Estimated by a model fitted to DFT

When the cubic yttrium dihydride (111)/cubic terbium monotelluride (100) interface is calculated with ML-predicted r²SCAN+rVV10, the work of separation is 0.96 J/m². We ran ML-predicted r²SCAN+rVV10 on the cubic lithium(110)/titanium dioxide (100) (P42/mnm) interface (remark: this method failed a lab check: work of separation) and found that its work of separation is 2.07 J/m². When the orthorhombic scandium digermanide (001)/trigonal samarium oxysulfide (01-11) interface is calculated with ML-predicted r²SCAN+rVV10 (remark: this method failed a lab check: work of separation), the work of separation is 1.18 J/m². When the cubic YPt3(111)/cubic rubidium iodide (110) interface is calculated with ML-predicted r²SCAN+rVV10 (remark: this method failed a lab check: work of separation), the work of separation is 0.62 J/m². We ran ML-predicted r²SCAN+rVV10 on P4mm BaTiO3(110) on Pmc21 AlInN2(110) [wurtzite (10-10)] and found that its work of separation is 2.02 J/m². When the hexagonal osmium(10-11)/hexagonal tungsten diselenide (0001) interface is calculated with ML-predicted r²SCAN+rVV10 (remark: this method failed a lab check: work of separation), the work of separation is 1.26 J/m². We ran ML-predicted r²SCAN+rVV10 on Im-3m Mo(110) on P63/mmc AuSn(0001) and found that its work of separation is 3.31 J/m². We ran ML-predicted r²SCAN+rVV10 on the cubic aluminum(111)/tetragonal magnesium fluoride (100) interface (remark: this method failed a lab check: work of separation) and found that its work of separation is 0.23 J/m².